Compound	Symmetry	Functional	Static dielectric constant
Cu8Ga7RhO16	P-4	ML-r2SCANh	10.4
NaLaCu6O8	P-1, #2	ML-r2SCAN+U, with PBEsol+U's ε∞	15.2
Na2S5	Pnma, #62	ML-DFT (r2SCAN)	6.7
K2PdSi5S12	P4/n, #85	ML-DFT (r2SCAN)	6.9
ThSn7O16	Immm	ML-hybrid DFT (HSE06)	13.9
Al3GaAg4Te4S4	P3	ML-DFT (r2SCAN)	9.8
Na3PtH5	P4/mbm, #127	ML-DFT (r2SCAN)	10.1
Na2Te	Fm-3m	ML-DFT (r2SCAN)	6.43
CuBiSeTe	Cc	ML-DFT (r2SCAN)	40.5
SrZrN2	Pmn21, #31	ML-DFT (r2SCAN)	39.1
La4Ge3S12	P3221, #154	ML-r2SCAN and r2SCAN+rVV10	15.1
Ca2Ta5BiO12	Pna21, #33	ML-r2SCAN0	22.3
Hf5P10Se12S18	P-1, #2	ML-DFT (r2SCAN)	7.9
CsHB2P2O9	P21/c, #14	ML-r2SCAN and HSE06	5.34
AuSc(BO3)2	R-3, #148	ML-DFT (r2SCAN)	12.4
NaAlSiO4	P63, #173	ML-r2SCANh	5.37
Tl2MnGeSe4	I-42m, #121	ML-r2SCAN, with PBEsol+U's ε∞	27.0
Mg4InPSe4	P63mc, #186	ML-r2SCAN+rVV10	7.8
Li3ErBr6	C2, #5	ML-r2SCAN+rVV10	9.9
Cs2CrO4	C2/m, #12	ML-hybrid DFT (HSE06)	6.9
CsH4IO6·H2O	P-1, #2	ML-r2SCAN and r2SCAN+rVV10	5.94
SrMg2O3	C2/m, #12	ML-DFT (r2SCAN)	18.6
RbEr2CuS4	Cmcm, #63	ML-r2SCAN, with PBEsol+U's ε∞	13.9
CdAl2SnSb4	Cm	ML-r2SCAN and HSE06	13.6
Y2O2S	P1, #1	ML-DFT (r2SCAN)	13.4
C14H8CuF4N4S4	P-1, #2	ML-r2SCAN+rVV10 and HSE06	4.27
Ca3Y2Sc4S12	Cc, #9	ML-DFT (r2SCAN)	20.3
LaBiCu2S2Se2	P4mm, #99	ML-DFT (r2SCAN)	42.1
Rb8Te3S	Pnma	ML-r2SCAN and r2SCAN+rVV10	6.8
LaBiBe2O5	Cc	ML-DFT (r2SCAN)	31.5
PtSe	P42/m, #84	ML-DFT (r2SCAN)	21.1
Sr2Y2Sb2TeSe	P1	ML-r2SCAN and r2SCAN+rVV10	17.2